At the ML-r2SCAN+D3 level, melt-quenched amorphous Sb0.49Se0.03S0.48 (remark: a learned potential made the glass) shows a per-atom formation energy of -0.15 eV per atom. According to ML-r2SCAN with HSE06 band edges, aluminum phosphide (110) contacted by AuPb2 (remark: this method failed a lab check) has an Ec − EF at the interface of 0.94 eV. At the ML-r2SCAN+rVV10 level, V_C^0 in triclinic C16H12Ag2N8 (P-1) (C-rich) shows a formation energy E_f of 0.22 eV. At the ML-r2SCAN+rVV10 level, the vanadium(110)/1L tin monoxide contact shows an unrelaxed separation energy per unit area of 1.79 J/m². At the ML-r2SCAN with HSE06 band edges level, 4H-SiC(000-1) contacted by Zr2Pd (remark: this method failed a lab check) shows an Ec − EF at the interface of 1.21 eV. According to ML-r2SCAN+rVV10 with HSE06 band edges, gold(111) on top of potassium bromide (001) has an Ec − EF at the interface of 3.19 eV. At the ML-r²SCAN level, a-Co0.45Ta0.35Cr0.2 (remark: a learned potential made the glass; the modulus is about 15% above a fully relaxed glass's) shows a Young's modulus of 154 GPa. According to ML-r2SCAN+U, with HSE06's ε∞, tetragonal NaBiCr2O8 (I-4m2) has a static dielectric constant ε0 of 23.8. At the ML-r2SCAN with hybrid band edges level, amorphous Zr0.8Be0.2O1.8 on SiGe (remark: a learned potential made the glass; this method failed a lab check) shows an electron tunneling barrier of 1.67 eV. At the ML-r2SCAN with HSE06 band edges level, gallium antimonide (110) contacted by La5Si3 (remark: this method failed a lab check) shows an Ec − EF at the interface of 0.33 eV. According to ML-r²SCAN, orthorhombic KHf2N3 (Cmcm) has an effective mass of holes of 0.73 m_0. At the ML-r²SCAN level, amorphous SiO2/HfO2 with a dipole layer of Al oxide (10.9×10¹⁴ cations/cm²) (remark: a learned potential made the glass; this method failed a lab check; the HfO2 is largely crystalline) shows a Vth shift of 0.200 V. According to ML-r²SCAN, orthorhombic Ba5Cu5Ag2Au3 (Ima2) has a shear modulus μ of 16.3 GPa. At the ML-r2SCAN with HSE06 band edges level, Fe_Hf in tetragonal Ba2HfO4 (I4/mmm) (remark: further charges may be stable) shows a charge-state transition level (0/−1) referenced to the VBM of 1.71 eV. According to ML-r²SCAN, AlGaSb2(110) contacted by YIn has an interface energy of -0.39 J/m². At the ML-r2SCAN+rVV10 with HSE06 band edges level, cubic lanthanum monosulfide (100) on top of orthorhombic AlGaN2(010) [wurtzite (10-10)] (remark: this method failed a lab check) shows an Ec − EF at the interface of 1.71 eV.